Machine-learning estimates, not calculations

With ML-estimated HSE06, we obtain for a pair made of interstitial Cr and interstitial vanadium in diamond cubic Si (space group No. 227) a binding energy (positive if they attract) (between neutral defects) of 1.11 eV. With ML-HSE06, we obtain for Hf on La's site next to Sc on La's site in rhombohedral LaAlO3 (space group R-3c) (remark: shallow levels aren't counted) a transition level below conduction band (+2/+1) of 5.19 eV. Calculations on Mg on Hf's site next to Nb on Hf's site in HfSiO4 (space group I41/amd) with ML-predicted HSE06 (remark: shallow levels aren't counted) yield a transition level above valence band (+1/0) of 0.68 eV. With surrogate r2SCAN, we obtain for W migration by the interstitial mechanism in GaN (space group P63mc) (wurtzite, charge +1) a migration barrier of 1.24 eV. With ML-predicted HSE06, we obtain for Cr on Ge's site next to Zn on Ge's site in diamond-cubic Ge (space group Fd-3m) a binding energy (positive if they attract) (Cr_Ge(0) + Zn_Ge(-2) + 2 h⁺ → Cr_Ge–Zn_Ge(0)) of 0.4 eV. With ML-predicted HSE06, we obtain for a pair made of a Ti-for-Zn substitution and a missing Zn atom in zinc-blende ZnTe a binding energy (positive if they attract) (Ti_Zn(+2) + v_Zn(-2) → Ti_Zn–v_Zn(0)) of 1.27 eV. With surrogate HSE06, we obtain for vacancy-assisted diffusion of substitutional Ta on Al sites in zinc-blende AlAs (space group No. 216) (q=-1) a migration barrier of 2.09 eV. With ML-HSE06, we obtain for As on La's site next to interstitial Mn in hexagonal La2O3 (space group P-3m1) a binding energy (positive if they attract) (As_La(-4) + Mn_i(-1) → As_La–Mn_i(-5)) of 0.78 eV. With estimated HSE06, we obtain for a pair made of a Li-for-Al substitution and an O self-interstitial in corundum (Al₂O₃) (remark: shallow levels aren't counted) a transition level above valence band (-1/-2) of 2.45 eV. With ML-estimated HSE06, we obtain for a pair made of a Mg-for-Be substitution and interstitial C in wurtzite BeO a binding energy (positive if they attract) (Mg_Be(-2) + C_i(-2) → Mg_Be–C_i(-4)) of 0.13 eV. Calculations on Cl on O's site next to interstitial C in MgO (space group Fm-3m) with ML-predicted HSE06 yield a binding energy (positive if they attract) (between neutral defects) of 2.51 eV. Calculations on Mo on Zn's site next to interstitial Li in wurtzite ZnO (space group P63mc) with estimated HSE06 (remark: shallow levels aren't counted) yield a transition level below conduction band (+2/+1) of 0.34 eV.